Properties predicted by machine learning (not simulated directly):

Within ML-r2SCAN+rVV10 with HSE06 band edges, I4mm Pb2ZrTiO6(100) [perovskite (110)] on P-4m2 AlInAs2(112) [zincblende (110)] is found to have a valence band step from the substrate to the film of -2.42 eV.